Estimates for ideal, clean interfaces

Q: What does ML-predicted r²SCAN+rVV10 give for P63/mmc Mg(10-11) on Fm-3m Pt(110)?
A: The work of separation is 4.35 J/m².